Surrogate-model predictions

Within ML-r2SCAN+rVV10, I41/amd TbVO4(110) on P63mc GaN(10-10) is found to have a work of separation of 1.08 J/m².
Pnma NiGe(001) on R-3m LiPb(10-11) was studied in ML-r2SCAN+rVV10, where its work of separation equals 1.6 J/m².
Ti2AlN (0001) (P6_3/mmc) grown on tantalum(V) nitride (001) (Cmcm) was studied in ML-r2SCAN+rVV10 (remark: this method failed a lab check: work of separation), where its work of separation equals 4.77 J/m².
Y2BiO2 (101) (I4/mmm) grown on Pt3Ge2 (101) (Pnma) was studied in ML-r2SCAN+rVV10, where its work of separation equals 1.59 J/m².
beryllium (10-10) (P6_3/mmc) grown on titanium diantimonide (110) (I4/mcm) was studied in ML-r2SCAN+rVV10, where its work of separation equals 2.11 J/m².
titanium (10-11) (P6_3/mmc) grown on tungsten diselenide (0001) (P6_3/mmc) was studied in ML-r2SCAN+rVV10 (remark: this method failed a lab check: work of separation), where its work of separation equals 1.54 J/m².
strontium telluride (100) (Fm-3m) grown on hafnium oxide (100) (P4_2/nmc) was studied in ML-r2SCAN+rVV10, where its work of separation equals 0.66 J/m².
Within ML-r2SCAN+rVV10, tantalum iridium telluride (001) (Pmn2_1) grown on Ru2Si (100) (Pnma) is found to have a work of separation of 1.94 J/m².
Within ML-r2SCAN+rVV10, molybdenum dioxide (001) (P4_2/mnm) grown on barium zirconate (100) (Pm-3m) (remark: this method failed a lab check: work of separation) is found to have a work of separation of 1.69 J/m².
Within ML-r2SCAN+rVV10, zinc (0001) on top of cobalt disilicide (110) (remark: this method has passed no lab check, and failed one on pairs that react) is found to have a work of separation of 2.07 J/m².
Within ML-r2SCAN+rVV10, diyttrium carbide (0001) (R-3m) grown on LaMg2 (111) (Fd-3m) is found to have a work of separation of 1.9 J/m².
aluminum (110) (Fm-3m) grown on Ti3AlC (110) (Pm-3m) was studied in ML-r2SCAN+rVV10, where its work of separation equals 4.37 J/m².
Within ML-r2SCAN+rVV10, LuPd (111) (Pm-3m) grown on germanium (111) (Fd-3m) (remark: this method failed a lab check: work of separation) is found to have a work of separation of 2.34 J/m².
Within ML-r2SCAN+rVV10, scandium oxysulfide (0001) (P6_3/mmc) grown on SrGa2Te4 (010) (Cccm) is found to have a work of separation of 0.32 J/m².
Within ML-r2SCAN+rVV10, tantalum diboride (0001) (P6/mmm) grown on hafnium tritelluride (001) (P2_1/m) is found to have a work of separation of 1.92 J/m².
Ba2Nb5O9 (001) (P4/mmm) grown on praseodymium oxychloride (001) (P4/nmm) was studied in ML-r2SCAN+rVV10 (remark: this method failed a lab check: work of separation), where its work of separation equals 0.76 J/m².
Fm-3m ThO2(110) on Pnma CaSnO3(100) was studied in ML-r2SCAN+rVV10, where its work of separation equals 1.47 J/m².
HfIr3 (100) (Pm-3m) grown on silver sulfate (011) (Fddd) was studied in ML-r2SCAN+rVV10 (remark: this method failed a lab check: work of separation), where its work of separation equals 2.32 J/m².
Im-3m Cs(100) on P63/mmc AuSn(10-11) was studied in ML-r2SCAN+rVV10, where its work of separation equals 1.1 J/m².
P63/mmc Ti3SiC2(0001) on P6/mmm YCo5(11-21) was studied in ML-r2SCAN+rVV10, where its work of separation equals 4.56 J/m².
ZrRu (110) (Pm-3m) grown on Ca3SiO (100) (Pnma) was studied in ML-r2SCAN+rVV10 (remark: this method failed a lab check: work of separation), where its work of separation equals 1.48 J/m².
Within ML-r2SCAN+rVV10, PdCu3 (100) (Pm-3m) grown on Na3AgO2 (001) (Ibam) (remark: this method failed a lab check: work of separation) is found to have a work of separation of 0.95 J/m².
Within ML-r2SCAN+rVV10, barium (110) on top of molybdenum dioxide (100) (remark: this method has passed no lab check, and failed one on pairs that react) is found to have a work of separation of 1.9 J/m².
Within ML-r2SCAN+rVV10, iridium (100) (Fm-3m) grown on phosphorus (010) (Cmce) (remark: this method failed a lab check: work of separation) is found to have a work of separation of 3.6 J/m².